Estimates from a network trained on simulations (not simulated directly)

## cesium strontium sulfide Cs2Sr2S3 [R-3m]
ML-r²SCAN+rVV10 results
κL (avg., isotopically pure, 300 K, r2SCAN-BTE): 1.76 W m⁻¹ K⁻¹

## Ga2TeS2 [Imm2], at 300 K
ML-r2SCAN meta-GGA results
κL (isotopically pure): 7.4 W m⁻¹ K⁻¹

## thallium thorium telluride Tl4ThTe4 [C2/m], at a temperature of 300 K
ML-r2SCAN meta-GGA results
κL (isotopically pure): 0.40 W m⁻¹ K⁻¹

## Mg9Se2SO18 [Pnnm], temperature: 300
ML-r2SCAN meta-GGA results
κL (avg., isotopically pure, 300 K, r2SCAN-BTE): 7.2 W m⁻¹ K⁻¹

## scandium tantalum oxide ScTa3O9 [C2/m], at a temperature of 300 K
ML-r2SCAN meta-GGA results
κL (isotopically pure): 5.8 W m⁻¹ K⁻¹

## tin yttrium copper selenide SnYCuSe3 [Cmcm], at a temperature of 300 K
ML-r²SCAN+rVV10 results
κL (isotopically pure): 0.91 W m⁻¹ K⁻¹

## aluminum gallium phosphide Al7GaP8 [F-43m]
ML-r²SCAN+rVV10 results
κL (avg., isotopically pure, 300 K, r2SCAN-BTE): 55 W m⁻¹ K⁻¹

## yttrium copper oxide YCuO3 [P6_3cm], at a temperature of 300 K
ML-r²SCAN+U results
κL (isotopically pure): 12.0 W m⁻¹ K⁻¹

## LiAlGe2N4 [I-42m], temperature: 300
ML-r2SCAN meta-GGA results
κL (avg., isotopically pure, 300 K, r2SCAN-BTE): 101 W m⁻¹ K⁻¹

## PbFCl-type TbOCl
ML-r2SCAN meta-GGA results
κL (avg., isotopically pure, 300 K, r2SCAN-BTE): 5.5 W m⁻¹ K⁻¹

## scandium copper oxide Sc2CuO4 [Cmce], at a temperature of 300 K
ML-r2SCAN meta-GGA results
κL (isotopically pure): 9.5 W m⁻¹ K⁻¹

## calcium magnesium manganese selenide CaMgMnSe3 [Cmcm], at a temperature of 300 K
ML-r²SCAN+rVV10 results
κL (isotopically pure): 1.51 W m⁻¹ K⁻¹